Output of a DFT surrogate for known or invented materials (not calculations)

1. Tl(0001) deposited on N-terminated Ta2N(−12−11): ML-r2SCAN+rVV10 (remark: this method failed a lab check) work of separation (WoS) 1.44 J/m2
2. Ta(110) deposited on W2C(101): ML-r2SCAN+rVV10 (remark: this method failed a lab check) work of separation (WoS) 5.05 J/m2
3. Al3Sc(111) deposited on MoN(10−11): ML-r2SCAN+rVV10 (remark: this method failed a lab check) work of separation (WoS) 3.17 J/m2
4. Ru(0001) on NbB(111) (CrB structure): ML-r2SCAN+rVV10 (remark: this method failed a lab check) work of separation (WoS) 5.12 J/m2
5. Ni(111) deposited on NiSi2(111): ML-r2SCAN+rVV10 (remark: this method failed a lab check) work of separation (WoS) 3.68 J/m2
6. Pt(111) on SiO2(110) (rutile structure): ML-r2SCAN+rVV10 (remark: this method failed a lab check) work of separation (WoS) 0.89 J/m2
7. Ce(001) deposited on rock salt-structured TaN(001): ML-r2SCAN+rVV10 (remark: this method failed a lab check) work of separation (WoS) 2.65 J/m2
8. Pt3Sn(111) deposited on LiF(001): ML-r2SCAN+rVV10 (remark: this method failed a lab check) work of separation (WoS) 0.41 J/m2